intermetallic MgSc₂Au₃(112) surface [C2/m, #12]
functional: ML-r2SCAN
work function: 3.8 eV

Sc₂Ga₄O₉ (scandium gallium oxide) [P1, #1]
functional: ML-r2SCAN
shear modulus: 80 GPa

intermetallic VFe(111) surface [Pmma, #51]
functional: ML-PBEsol
work function: 4.3 eV

CdPa2NpO8 [I-4m2], neutral O vacancy, O-rich
functional: ML-r2SCAN
energy of formation: 4.8 eV

zirconia(101) [P4₂/nmc] covered by Hf₅Ge₃(101̄0) [P6₃/mcm]
functional: ML-r2SCAN+rVV10
remark: this method failed a lab check
W_sep: 2.5 J m-2

amorphous Si70Ta30 oxynitride with 10% N
functional: ML-r2SCAN
remark: a learned potential made the glass
estimated band gap including tail states: 3.0 eV

TaZr₃N₄ (tantalum zirconium nitride) [R3̄m, #166], (011̄8) face
functional: ML-RPBE
RPBE-calculated adsorption energy E_ads for CO: -1.1 eV

a-Sb₃₄Se₆₆ (at.%)
functional: ML-r2SCAN+D3
remark: a learned potential made the glass
estimated electronic gap not counting tail states: 1.1 eV

TlLaS2 [R-3m]
functional: ML-HSE06
ε_∞: 6.2

LiZn₂In₇S₁₉ (lithium zinc indium sulfide) [I4̄, #82]
functional: ML-HSE06 with spin-orbit coupling where it matters, averaged at 300 K, over all directions
average hole effective mass (HSE06): 2.9 m_e

lead zirconate/barium titanate heterojunction, pseudomorphic on PbSnO₃(001)
functional: an ML model of a dielectric-dependent hybrid with spin–orbit coupling
remark: this method failed a lab check
conduction-band edge of BaTiO₃ above that of PbZrO₃: -0.9 eV

Li3VSe4 [I-43m], (100) surface
functional: ML-r2SCAN
VBM depth below vacuum: 5.8 eV